Estimated by a model fitted to DFT

cubic BAs [F-43m], Mg on B's site next to Zn on B's site
functional: ML-estimated HSE06
binding energy (($\mathrm{Mg_{B}}$–$\mathrm{Zn_{B}}$)[0] from $\mathrm{Mg_{B}}$[-1] + $\mathrm{Zn_{B}}$[+1], positive = bound): 0.48 eV

AlN, $\mathrm{Se_{N}}$-$\mathrm{Sn_{Al}}$ associate
functional: ML-predicted HSE06
binding energy (($\mathrm{Se_{N}}$–$\mathrm{Sn_{Al}}$)[-1] from $\mathrm{Se_{N}}$[0] + $\mathrm{Sn_{Al}}$[-1], positive = bound): 1.16 eV

InP, $\mathrm{Nb_{In}}$-$\mathrm{V_{P}}$ associate
functional: ML-HSE06
binding energy (($\mathrm{Nb_{In}}$–$\mathrm{V_{P}}$)[+3] from $\mathrm{Nb_{In}}$[+2] + $\mathrm{V_{P}}$[+1], positive = bound): -0.33 eV

bixbyite In2O3 [Ia-3], Ta on In's site next to W on In's site
functional: ML-predicted HSE06
binding energy (($\mathrm{Ta_{In}}$–$\mathrm{W_{In}}$)[+4] from $\mathrm{Ta_{In}}$[+2] + $\mathrm{W_{In}}$[+3] + e⁻, positive = bound): -1.14 eV

zinc-blende SiC, $\mathrm{Ag_{Si}}$-$\mathrm{F_{i}}$ associate
functional: estimated HSE06
binding energy (($\mathrm{Ag_{Si}}$–$\mathrm{F_{i}}$)[-1] from $\mathrm{Ag_{Si}}$[0] + $\mathrm{F_{i}}$[-1], positive = bound): 1.19 eV

diamond cubic Si [Fd-3m], F on Si's site next to interstitial Fe
functional: ML-HSE06
binding energy (n-type limit, E$_F$ = E$_c$, positive = bound): 1.6 eV

monoclinic HfO2 [P21/c], Ti on Hf's site next to W on Hf's site
functional: ML-HSE06
binding energy (($\mathrm{Ti_{Hf}}$–$\mathrm{W_{Hf}}$)[-3] from $\mathrm{Ti_{Hf}}$[-2] + $\mathrm{W_{Hf}}$[-1], positive = bound): -0.37 eV

GaN, $\mathrm{Mn_{Ga}}$-$\mathrm{Cr_{i}}$ associate
functional: ML-HSE06
binding energy (($\mathrm{Mn_{Ga}}$–$\mathrm{Cr_{i}}$)[0] from $\mathrm{Mn_{Ga}}$[-1] + $\mathrm{Cr_{i}}$[+1], positive = bound): 1.49 eV

corundum (Al$_2$O$_3$), substitutional Ca impurity at the Al site paired with a vanadium interstitial defect
functional: ML-estimated HSE06
binding energy (neutral pair from neutral constituents, positive = bound): 6.07 eV

quartz-type GeO$_2$, $\mathrm{Na_{Ge}}$-$\mathrm{S_{O}}$ associate
functional: ML-HSE06
binding energy (($\mathrm{Na_{Ge}}$–$\mathrm{S_{O}}$)[-2] from $\mathrm{Na_{Ge}}$[-2] + $\mathrm{S_{O}}$[0], positive = bound): 1.83 eV

β-Ga2O3 [C2/m], In on Ga's site next to Lu on Ga's site
functional: estimated HSE06
binding energy (($\mathrm{In_{Ga}}$–$\mathrm{Lu_{Ga}}$)[0] from $\mathrm{In_{Ga}}$[0] + $\mathrm{Lu_{Ga}}$[0], positive = bound): -0.02 eV

MgO, $\mathrm{C_{O}}$-$\mathrm{Fe_{Mg}}$ associate
functional: surrogate HSE06
binding energy (($\mathrm{C_{O}}$–$\mathrm{Fe_{Mg}}$)[-1] from $\mathrm{C_{O}}$[-1] + $\mathrm{Fe_{Mg}}$[0], positive = bound): 1.62 eV

GaAs, $\mathrm{Se_{As}}$-$\mathrm{Li_{i}}$ associate
functional: surrogate HSE06
binding energy (($\mathrm{Se_{As}}$–$\mathrm{Li_{i}}$)[0] from $\mathrm{Se_{As}}$[+1] + $\mathrm{Li_{i}}$[+1] + 2 e⁻, positive = bound): -0.12 eV

InGaZnO$_4$ [P2/m], $\mathrm{Cd_{Zn}}$-$\mathrm{N_{O}}$ associate, an ordered alloy
functional: surrogate HSE06
binding energy (($\mathrm{Cd_{Zn}}$–$\mathrm{N_{O}}$)[-1] from $\mathrm{Cd_{Zn}}$[0] + $\mathrm{N_{O}}$[-1], positive = bound): 0.02 eV

beta-Si$_3$N$_4$ [P6$_3$/m], $\mathrm{In_{Si}}$-$\mathrm{Zr_{Si}}$ associate
functional: surrogate HSE06
binding energy (($\mathrm{In_{Si}}$–$\mathrm{Zr_{Si}}$)[+1] from $\mathrm{In_{Si}}$[+1] + $\mathrm{Zr_{Si}}$[0], positive = bound): 0.16 eV

cubic Y2O3 [Ia-3], interstitial H next to interstitial H
functional: ML-predicted HSE06
binding energy (($\mathrm{H_{i}}$–$\mathrm{H_{i}}$)[+2] from $\mathrm{H_{i}}$[+1] + $\mathrm{H_{i}}$[+1], positive = bound): -0.22 eV

Ge, $\mathrm{Al_{Ge}}$-$\mathrm{Co_{i}}$ associate
functional: ML-HSE06
binding energy (($\mathrm{Al_{Ge}}$–$\mathrm{Co_{i}}$)[0] from $\mathrm{Al_{Ge}}$[-1] + $\mathrm{Co_{i}}$[+1], positive = bound): 0.5 eV

hexagonal BN, $\mathrm{Hf_{B}}$-$\mathrm{Ti_{B}}$ associate
functional: ML-predicted HSE06
binding energy (($\mathrm{Hf_{B}}$–$\mathrm{Ti_{B}}$)[+1] from $\mathrm{Hf_{B}}$[+1] + $\mathrm{Ti_{B}}$[0], positive = bound): 0.74 eV

2H-WSe$_2$, $\mathrm{Ni_{W}}$-$\mathrm{O_{Se}}$ associate
functional: ML-predicted HSE06
binding energy (($\mathrm{Ni_{W}}$–$\mathrm{O_{Se}}$)[-1] from $\mathrm{Ni_{W}}$[-1] + $\mathrm{O_{Se}}$[0], positive = bound): 0.18 eV

diamond (C), $\mathrm{Bi_{C}}$-$\mathrm{O_{i}}$ associate
functional: surrogate HSE06
binding energy (($\mathrm{Bi_{C}}$–$\mathrm{O_{i}}$)[+1] from $\mathrm{Bi_{C}}$[+1] + $\mathrm{O_{i}}$[0], positive = bound): 0.85 eV

ZnO, $\mathrm{Ag_{Zn}}$-$\mathrm{Ti_{Zn}}$ associate
functional: ML-HSE06
binding energy (($\mathrm{Ag_{Zn}}$–$\mathrm{Ti_{Zn}}$)[+1] from $\mathrm{Ag_{Zn}}$[-1] + $\mathrm{Ti_{Zn}}$[+2], positive = bound): 1.11 eV

monoclinic ZrO2 [P21/c], Be on Zr's site next to W on Zr's site
functional: estimated HSE06
binding energy (($\mathrm{Be_{Zr}}$–$\mathrm{W_{Zr}}$)[+3] from $\mathrm{Be_{Zr}}$[+1] + $\mathrm{W_{Zr}}$[+2], positive = bound): 0.19 eV

ZnTe, $\mathrm{Ag_{Zn}}$-$\mathrm{Sc_{Zn}}$ associate
functional: ML-estimated HSE06
binding energy (neutral pair from neutral constituents, positive = bound): 2.2 eV

HfZrO4 [Pc], Al on Zr's site next to Hf on Zr's site, an ordered alloy
functional: ML-HSE06
binding energy (E$_F$ = E$_v$ + E$_g$/2, positive = bound): 0.1 eV